Surrogate-model predictions for real and hypothetical materials.

YHo5Sb3N3 in P-1 | ML-r2SCAN | reflectance at a wavelength of 650 nm: 35.1 %
Cu6La6Pd15Y4Zn4 in P-3m1 | ML-r2SCAN | reflectance at a wavelength of 650 nm: 55.5 %